# Learned estimates of DFT results for possibly hypothetical materials

Compound; Space group; Case; Method; Remark; Result
AlGeSe; No. 166; -; ML-r2SCAN+rVV10; without LO-TO splitting; highest zone-center phonon frequency 423 cm-1
CaLa₂BaSr₄; No. 10; -; ML-r2SCAN+rVV10; -; estimated band gap 0.00 eV
Ti₃Rh₅/GaSb(001) stack; -; -; ML-r2SCAN meta-GGA; -; interface energy 0.67 J/m²
YAlHfO₅(201) surface; No. 55; from the bulk band edges; ML-r2SCAN meta-GGA; -; ionization energy 6.86 eV
Ba₃Sn₂N₂(101) surface; No. 11; -; ML-r2SCAN meta-GGA; -; work function 2.50 eV
Zr3Zn2In; P4/mmm; neutral Zn vacancy, Zn-rich; ML-r2SCAN meta-GGA; -; formation energy 1.86 eV
BaLa₂ZnS₅; No. 140; point defect Al(Zn); ML-r2SCAN with HSE06 band edges; further charges may be stable; transition level above valence band (+1/0) 2.34 eV
crystalline HfVN₂/a-HfO₂ interface, with 4.5 interfacial O atoms per nm²; -; -; ML-r2SCAN meta-GGA; a learned potential made the glass; unrelaxed work of separation 4.68 J/m²